Sc2SeS2 (Immm), N on Se's site by ML-r²SCAN with HSE06 band edges (remark: further charges may be stable) => (0/-) CTL above the VBM 0.26 eV
amorphous Nb83Bi17 oxide by ML-r²SCAN with HSE06's shift (remark: a learned potential made the glass; this method failed a lab check) => estimated Tauc gap 4.00 eV
RhBiSnFeAl₁₀ (Imm2) by ML-r2SCAN => bulk modulus K 86 GPa
NbH2 on diamond(111) by ML-r2SCAN => interface energy per unit area 2.74 J m-2
Bi₂O₃(1̄01)/Nb(110) interface by ML-r²SCAN+rVV10 with HSE06 band edges => Schottky barrier Φn 1.16 eV
Al₂CrP₄ (Fd3̄m) by ML-evGW0 => estimated VBM–CBM gap 0.46 eV
a-Ta₂₃Ga₂₂As₁₃Sb₄₂ by ML-r²SCAN+rVV10 (remark: a learned potential made the glass) => density 8.05 g/cm³
Be3Zn5Se3O5 (P1) by ML-r²SCAN+rVV10 => bulk modulus K 116 GPa
Al₂Fe₆O (C2/m) by ML-r²SCAN+rVV10 => bulk modulus K 156 GPa
Sr0.5Ca0.5Zr0.75Hf0.25O3/AgNbO3 on SrTiO3(001) by an ML model of a dielectric-dependent hybrid with spin–orbit coupling (remark: this method failed a lab check) => CBO (AgNbO₃ relative to Sr₀.₅Ca₀.₅Zr₀.₇₅Hf₀.₂₅O₃) -2.65 eV
Mo₂Bi₂Al₂Mg (P6₃mc) by ML-r2SCAN => E_form 0.02 eV/atom
cubic GeTe(100)/hexagonal CrSi₂(101̄0) junction by ML-r²SCAN+rVV10 with HSE06 band edges => VBO (GeTe relative to CrSi₂) 0.42 eV